Machine-learning estimates, not calculations

A Ta–W defect pair (TaHf–WHf) in ferroelectric orthorhombic hafnium oxide was studied in ML-estimated HSE06, where its binding energy (positive if they attract) (Ta_Hf(0) + W_Hf(-3) → Ta_Hf–W_Hf(-3)) equals 0.6 eV. A Te–Co defect pair (Te_Si–Co_i) in silicon (Si) was studied in ML-estimated HSE06, where its binding energy (positive if they attract) (Te_Si(+1) + Co_i(+1) → Te_Si–Co_i(+2)) equals -0.22 eV. Mn on Ga's site next to Si on Ga's site in zinc-blende GaAs (F-43m) was studied in surrogate HSE06, where its binding energy (positive if they attract) (between neutral defects) equals 1.34 eV. Cu on Mg's site next to interstitial Cu in MgO (Fm-3m) was studied in surrogate HSE06, where its binding energy (positive if they attract) (Cu_Mg(+1) + Cu_i(+2) → Cu_Mg–Cu_i(+3)) equals -0.27 eV. A Mg–vacancy defect pair (MgSi–VSi) in α-quartz silica (P3221, trigonal) was studied in ML-HSE06, where its binding energy (positive if they attract) (Mg_Si(-2) + v_Si(-2) → Mg_Si–v_Si(-4)) equals -1.12 eV. Within ML-estimated HSE06, Mn on Y's site next to interstitial N in cubic Y2O3 (Ia-3) is found to have a binding energy (positive if they attract) (between neutral defects) of 1.38 eV. Within surrogate HSE06, a pair made of Sn substituting for Mo and interstitial vanadium in 2H-molybdenum disulfide is found to have a binding energy (positive if they attract) (Fermi level at the valence band's top) of 1.06 eV. S on C's site next to Sb on C's site in C (Fd-3m) was studied in ML-HSE06, where its binding energy (positive if they attract) (between neutral defects) equals 2.86 eV. Within ML-HSE06, an As–Cl defect pair (AsN–ClN) in aluminum nitride (AlN) is found to have a binding energy (positive if they attract) (As_N(0) + Cl_N(+2) → As_N–Cl_N(+2)) of 0.06 eV. An Ag–C defect pair (AgLa–CO) in hexagonal lanthanum oxide was studied in ML-predicted HSE06, where its binding energy (positive if they attract) (Ag_La(-1) + C_O(+6) → Ag_La–C_O(+5)) equals 1.99 eV. Within ML-predicted HSE06, Sc on Cu's site next to interstitial Li in Cu2O (Pn-3m) is found to have a binding energy (positive if they attract) (between neutral defects) of -0.01 eV. Interstitial N next to interstitial Na in zinc-blende InP (F-43m) was studied in ML-estimated HSE06, where its binding energy (positive if they attract) (N_i(0) + Na_i(+1) → N_i–Na_i(+1)) equals 0.35 eV. A vacancy–Cl defect pair (V_Be–Cl_i) in wurtzite beryllium oxide was studied in ML-predicted HSE06, where its binding energy (positive if they attract) (between neutral defects) equals 7.08 eV. A Si–Cu defect pair (Si_C–Cu_i) in 4H-silicon carbide was studied in ML-HSE06, where its binding energy (positive if they attract) (Si_C(0) + Cu_i(0) → Si_C–Cu_i(0)) equals 0.53 eV. Within estimated HSE06, a Mg–H defect pair (Mg_Zn–H_i) in sphalerite (zinc sulfide) is found to have a binding energy (positive if they attract) (Mg_Zn(0) + H_i(+1) → Mg_Zn–H_i(+1)) of 0.18 eV. Within ML-estimated HSE06, a Cr–H defect pair (Cr_i–H_i) in baddeleyite (zirconia) is found to have a binding energy (positive if they attract) (Cr_i(0) + H_i(+1) → Cr_i–H_i(+1)) of 0.47 eV.